Machine-learning estimates, not calculations

We ran estimated HSE06 on migration of interstitial F in Sc2O3 (Ia-3) (bixbyite, charge -1) and found that its migration enthalpy is 1.54 eV.
When the As interstitial [-1] in Cu2O (cuprite) is calculated with ML-estimated r2SCAN, the migration barrier is 0.64 eV.
When Bi on interstitial sites carrying total charge 0 in 3C-SiC is calculated with surrogate r2SCAN, the migration enthalpy is 1.7 eV.
When the +1 state of diffusing Fe interstitials in bixbyite In2O3 is calculated with ML-predicted r2SCAN, the rate-limiting migration barrier is 0.56 eV.
When Ca-site Nb with an adjacent Ca vacancy, q = -2 in fluorite CaF2 is calculated with surrogate r2SCAN, the hopping barrier for long-range diffusion is 2.48 eV.
When Co migration by the interstitial mechanism in GaP (F-43m) (zinc-blende, charge +3) is calculated with surrogate r2SCAN, the migration barrier is 1.22 eV.
When the 0 state of Si_Se + V_Se complex in zinc-blende ZnSe is calculated with ML-estimated r2SCAN, the hopping barrier for long-range diffusion is 1.81 eV.
We ran surrogate r2SCAN on vacancy-assisted S on O sites (with V_O) with charge 0 in bixbyite Y2O3 and found that its diffusion barrier is 2.89 eV.
We ran estimated r2SCAN on Sc interstitial in the +1 charge state in θ-Al2O3 and found that its migration enthalpy is 1.15 eV.